Estimates from a network trained on simulations for real and hypothetical materials.

At the ML-r²SCAN with HSE06 band edges level, P on S's site in Ag2BeSnS4 (I-4) (in the growth that favours it most) (remark: further charges may be stable) shows an E_form (EF at midgap) of 1.5 eV.
According to ML-HSE, Sn3Te6As2S10 (C2) has a high-frequency dielectric constant ε∞ of 10.
At the ML-HSE06 with spin–orbit coupling level, the interface of ZnxCd1−xSe (x = 0.625) with Zn0.4375Cd0.3125Mg0.25Se (substrate: GaAs(001)) (remark: this method failed a lab check) shows a conduction band offset Ec(Zn0.4375Cd0.3125Mg0.25Se) − Ec(Zn0.625Cd0.375Se) of 0.1 eV.
According to ML-HSE06 with spin–orbit coupling, In0.75Al0.25P/In0.5625Ga0.4375As on GaSb(001) (remark: this method failed a lab check) has a valence band offset Ev(In0.75Al0.25P) − Ev(In0.5625Ga0.4375As) of -0.4 eV.
According to ML-r²SCAN, MgAlB4 (P6/mmm) has a ρ(300 K) of 5 μΩ cm.
According to ML-r²SCAN with HSE06 band edges, a Ca-on-P antisite defect in calcium pyrophosphate (Imma) (at the allowed chemical potentials that minimize its formation energy) (remark: further charges may be stable) has an E_form (EF at midgap) of 2.6 eV.
According to ML-r²SCAN+U, BaSn(GaO3)2 (R-3) (at 300 K) has an isotopically pure lattice thermal conductivity of 6 W/(m K).
According to ML-r²SCAN, Ni4Cr3VAs8 (C222) has a formation energy per atom of -0.3 eV atom⁻¹.
At the ML-r²SCAN+rVV10 level, Ge6P8S21 (Pba2) shows a hole effective mass of 2.8 m_e.
At the ML-r²SCAN with HSE06 band edges level, a Sc-on-Zn antisite defect in ScZnO2 (P63/mmc) (remark: further charges may be stable) shows a (+/0) CTL above the VBM of 1.5 eV.
At the ML-r²SCAN level, the (01-12) face of In3Y3Ca2Te8 (R-3m) (from the bulk band edges) shows an E_vac − E_VBM of 3.8 eV.
At the ML-r²SCAN level, NiPd2Sn4 (R-3m) shows a G of 39 GPa.
According to ML-r²SCAN+rVV10, bilayer TaTcSe4 (remark: this method failed a lab check) has a work of adhesion of 0.35 J m-2.
At the ML-r²SCAN+rVV10 level, LaSr4AsSe4 (I4/m) shows a hole effective mass of 0.7 m_e.
According to ML-r²SCAN, Mo3Re deposited on a-ZrO2 (remark: a learned potential made the glass; this method failed a lab check) has an effective work function (EWF) of 4.0 eV.
According to ML-r²SCAN+U, Ti16CaSr7O32 (I-42m) has a predicted VBM–CBM gap of 0.9 eV.